Surrogate-model predictions

crystal	case	functional	remark	position of the +2/+1 level above the VBM [eV]
ferroelectric orthorhombic HfO2	interstitial O beside an extra, interstitial Co atom	surrogate HSE06	shallow levels aren't counted	1.81